{"formula": "strontium hafnium oxide (Sr2Hf3O8)", "sg": "C2/m", "xc": "ML-PBE0", "estimated E_gap [eV]": 6.70}
{"formula": "K8Ga4Cu3Ag9Se16", "sg": "Pccn", "xc": "ML-HSE06", "estimated E_gap [eV]": 1.75}
{"formula": "barium cadmium nitride (Ba2CdN2)", "sg": "Pmmn", "xc": "ML-DD-RSH-CAM with spin-orbit coupling", "estimated E_gap [eV]": 1.15}
{"formula": "Ca-Ag compound CaAg2", "sg": "R-3m", "xc": "ML-HSE06+D3", "estimated E_gap [eV]": 0.00}
{"formula": "manganese chromium indium silicide (Mn7Cr21In36Si12)", "sg": "I4122", "xc": "ML-HSE06", "estimated E_gap [eV]": 0.00}
{"formula": "LaHSe", "sg": "P-6m2", "xc": "ML-GW (G0W0@r²SCAN)", "estimated E_gap [eV]": 3.23}
{"formula": "potassium barium arsenide (KBaAs)", "sg": "I41/amd", "xc": "ML-HSE06", "estimated E_gap [eV]": 1.11}
{"formula": "Bi3SbAs2P3", "sg": "P-1", "xc": "ML-HSE06", "estimated E_gap [eV]": 0.00}
{"formula": "Na2Ho2B2TeO10", "sg": "P63/m", "xc": "ML-HSE06", "remark": "4f levels left out", "estimated E_gap [eV]": 5.07}
{"formula": "Na5AlGaAg5Br16", "sg": "I-4m2", "xc": "ML-HSE06", "estimated E_gap [eV]": 2.87}
{"formula": "rubidium lithium oxide (RbLiO)", "sg": "P4/nmm", "xc": "ML-HSE06", "estimated E_gap [eV]": 4.08}
{"formula": "Sc4HfSiO4(SbO4)4", "sg": "P-1", "xc": "ML-G0W0 with spin-orbit coupling", "estimated E_gap [eV]": 5.14}
{"formula": "francium yttrium bromide (Fr3Y2Br9)", "sg": "R-3c", "xc": "ML-HSE06", "estimated E_gap [eV]": 5.15}
{"formula": "Rb3Ce2DySe6", "sg": "C2/m", "xc": "ML-HSE06", "remark": "4f levels left out", "estimated E_gap [eV]": 3.09}
{"formula": "CsLiScSiO3N", "sg": "Pmma", "xc": "ML-HSE06", "estimated E_gap [eV]": 4.38}
{"formula": "Fe6Rh2CN", "sg": "P-3m1", "xc": "ML-HSE06", "estimated E_gap [eV]": 0.00}
{"formula": "Na6VO5At", "sg": "Pa-3", "xc": "ML-HSE06", "estimated E_gap [eV]": 3.66}
{"formula": "lanthanum sodium aluminum oxide (LaNa3Al4O12)", "sg": "Im-3", "xc": "ML-HSE06", "estimated E_gap [eV]": 3.18}
{"formula": "Y4ScVAg2O2", "sg": "P4/mmm", "xc": "ML-HSE06", "estimated E_gap [eV]": 0.00}
{"formula": "calcium titanium oxide (Ca6TiO8)", "sg": "P4332", "xc": "ML-HSE06", "estimated E_gap [eV]": 5.20}
{"formula": "Pr2Hf7S2N2O12", "sg": "P212121", "xc": "ML-HSE06", "remark": "4f levels left out", "estimated E_gap [eV]": 3.71}
{"formula": "TlGeCl3", "sg": "R3m", "xc": "ML-HSE06", "estimated E_gap [eV]": 2.55}
{"formula": "Tl3TiOF5", "sg": "P1", "xc": "ML-HSE06", "estimated E_gap [eV]": 4.41}
{"formula": "sodium lanthanum selenide (NaLaSe2)", "sg": "R-3m", "xc": "ML-HSE06", "estimated E_gap [eV]": 2.85}
{"formula": "NiTi(PO4)2", "sg": "R3", "xc": "ML-HSE06", "estimated E_gap [eV]": 4.01}
{"formula": "Cu2Se3", "sg": "P1", "xc": "ML-HSE06", "estimated E_gap [eV]": 0.00}
{"formula": "HfAs2O7", "sg": "P21/c", "xc": "an ML model of an optimally tuned hybrid with spin-orbit coupling", "estimated E_gap [eV]": 7.95}
{"formula": "potassium cadmium cobalt chloride (KCdCoCl5)", "sg": "C2/c", "xc": "ML-HSE06", "estimated E_gap [eV]": 4.49}
{"formula": "C14H8Zr2O2", "sg": "R3", "xc": "ML-HSE06", "estimated E_gap [eV]": 3.67}
{"formula": "radium scandium iridium oxide (RaScIrO6)", "sg": "P-31c", "xc": "ML-HSE06", "estimated E_gap [eV]": 0.50}
{"formula": "Sc2Se2Te", "sg": "R-3m", "xc": "ML-GW (G0W0@r²SCAN)", "estimated E_gap [eV]": 1.61}
{"formula": "BNb3Te6", "sg": "Pmmm", "xc": "ML-HSE06", "estimated E_gap [eV]": 0.00}